# Predictions of a model fitted to DFT for materials that may not exist (not first-principles results)

With ML-r2SCAN with HSE06 band edges, we obtain for interstitial sodium (Na_i) in NaLiBe3O4 in I41/a (remark: further charges may be stable) a (0/+) defect level above the top of the valence band of 6.96 eV.
With ML-r2SCAN+rVV10 with HSE06 band edges, we obtain for monolayer tin monoxide in contact with titanium disulfide (remark: this method failed a lab check) an E_c − E_F at the interface of 3.22 eV.
Calculations on TiIr2N5F2 in P3m1 with ML-GGA-PBEsol yield an incompressibility of 92 GPa.
Calculations on SbSiN3 in P-31m with ML-r2SCAN and r2SCAN+rVV10 yield a total (electronic + ionic) dielectric constant of 13.5.